AlN(000-1) contacted by Ca
functional: ML-r²SCAN
interfacial energy: 1.12 J/m²

CrGe3 (P3m1)
functional: ML-r²SCAN
unscreened plasma frequency: 2.93 eV

K3LiPaSeS7 (P3), chlorine on the sulfur site (Cl_S), at the chemical potential limit most favorable to the defect
functional: ML-r²SCAN+rVV10 with HSE06 band edges
remark: further charges may be stable
midgap formation energy: 0.73 eV

Ca2HfTe4 (P21/m)
functional: ML-r²SCAN+rVV10
shear elastic modulus: 11.3 GPa

Pt4Zn3Au (Pmmm)
functional: ML-r²SCAN
ρ(300 K): 4.8 μΩ cm

Li2Cu(NO3)4 (P-1), neutral N vacancy, N-rich
functional: ML-r²SCAN
E_f: 2.04 eV

V3WB4 (Imm2)
functional: ML-r²SCAN
shear elastic modulus: 244 GPa

MgNiMn3O8 (R-3m)
functional: ML-r²SCAN+U
electron effective mass: 1.47 m_e

RuSc2 (0001) surface (P63/mmc)
functional: ML-RPBE
energy of oxygen adsorption with the revised Perdew–Burke–Ernzerhof (RPBE) functional: -2.64 eV

Nd3VAl2B12 (1 1 0) surface (Cmmm)
functional: ML-r²SCAN
surface energy γ: 2.18 J/m²

CsLaMg2Zn2Te6 (Cc), neutral tellurium monovacancy (V_Te), Te-rich limit
functional: ML-r²SCAN+rVV10
E_f: 3.02 eV

In0.1875Ga0.8125As0.0625Sb0.9375/AlAs1−xPx (x = 0.3125) heterojunction, pseudomorphic on InAs0.375P0.625(001)
functional: ML-HSE06 + spin-orbit coupling
remark: this method failed a lab check
E_c(AlAs0.6875P0.3125) - E_c(In0.1875Ga0.8125As0.0625Sb0.9375): -0.25 eV

CuZnAlTe3 (Cm), (111) surface, from the bulk band edges
functional: ML-HSE06
ionization potential (IP): 5.18 eV

Ti6Al5 (Immm)
functional: ML-r²SCAN
formation energy: -0.34 eV atom⁻¹

YZrMnAl3 (P63mc)
functional: ML-r²SCAN
unscreened plasma frequency: 2.27 eV

C4S2F12 (P21/c)
functional: ML-r²SCAN+rVV10
effective hole mass: 10.2 m_e

zinc sulfide (P63mc), fluorine on the sulfur site (F_S)
functional: ML-r²SCAN with HSE06 band edges
remark: further charges may be stable
(+/0) level relative to the valence band maximum: 2.73 eV

Ti3Ni4As4 (I-42m), sulfur on the arsenic site (S_As)
functional: ML-r²SCAN with HSE06 band edges
remark: further charges may be stable
(+/0) level relative to the valence band maximum: 1.12 eV

lithium metaborate (1 0 -1) surface (P21), from the bulk band edges
functional: ML-r²SCAN
ionization potential (IP): 6.97 eV

Mn4Ni4GeSi3 (Pm)
functional: ML-r²SCAN
ρ(300 K): 42.6 μΩ cm

ScLu₃O₆ (Cmc2₁), substitutional Eu impurity at the Sc site
functional: ML-HSE06
remark: further charges may be stable
(0/-) level relative to the valence band maximum: 3.69 eV

SmTaGa6Ni (0 1 0) surface (Pmc21)
functional: ML-r²SCAN
surface energy γ: 1.24 J/m²

Ti3In2Al2 (1 1 -1) surface (C2/m)
functional: ML-r²SCAN
WF: 4.20 eV

Ba2Sr4Si3O15 (P42/mnm)
functional: ML-HSE06
estimated band gap E_g: 4.93 eV